Na2ZnSnSe4 (P2_13) by ML-evGW0 → estimated band gap Eg 3.13 eV
Zn4CrB12S6O3 (P-1), (101) surface, from the bulk band edges by ML-DFT-HSE06 → E_vac − E_VBM 5.32 eV
MoBP3O12 (C2/c), N dopant on an O site (N_O), in the growth that favours it most by ML-r2SCAN with HSE06 band edges (remark: further charges may be stable) → defect formation energy at mid-gap 3.48 eV
W3Be on amorphous HfSiO4 by ML-DFT-r2SCAN (remark: a learned potential made the glass) → work of separation with slabs frozen at the interface geometry 1.89 J/m^2